At the ML-r2SCAN+rVV10 level, CoAl(110) on CaWO4(001) (scheelite structure) (remark: this method failed a lab check) shows a work of separation of 0.69 J/m².
At the ML-r2SCAN+rVV10 level, Re(0001) on RhSi(110) (FeSi structure) (remark: this method failed a lab check) shows a work of separation of 4.01 J/m².